Formula & Symmetry & Functional & Remark & Result \\
\hline
triclinic Ca$_6$Ga$_6$NiTeO$_{18}$ & P1 & ML-DFT-HSE06 & - & predicted E$_{gap}$ 3.4 eV \\
hexagonal zinc aluminum boride ZnAl$_2$B$_6$ & P6/mmm & ML-r²SCAN+rVV10 & - & enthalpy of formation 0.0 eV/atom \\
Ru$_2$P on top of CdZnTe$_2$(110) & - & ML-DFT-r2SCAN & - & areal energy density of the interface 1.0 J/m^2 \\
Ti on top of SiGe(110) & - & ML-r²SCAN with HSE06 band edges & this method failed a lab check & barrier height Φ$_{Bn}$ 0.6 eV \\
triclinic FeV$_3$(SeO$_4$)$_4$ & P1 & ML-r²SCAN+U & - & hole effective mass m$_h$* 9 mₑ \\
trigonal potassium vanadium neptunium oxide K$_3$VNp$_2$O$_9$ & P$\bar{3}$m1 & ML-DFT-r2SCAN & - & electron band mass 3 mₑ \\
rhombohedral iridium silicide Ir$_5$Si$_3$ & R$\bar{3}$m & ML-DFT-r2SCAN & - & bulk modulus K 271 GPa \\
tetragonal calcium cobalt ruthenium silicide CaCoRuSi$_2$ & I$\bar{4}$m2 & ML-DFT-r2SCAN & - & enthalpy of formation -0.7 eV/atom \\